| compound | symmetry | functional | remark | highest Γ-point phonon frequency [cm⁻¹] |
|---|---|---|---|---|
| ScInH6O6 | I4_1/amd, tetragonal | ML-r²SCAN | without LO-TO splitting | 3731 |
| Ga7Re(BF4)8 | P1, triclinic | ML-r²SCAN | without LO-TO splitting | 1318 |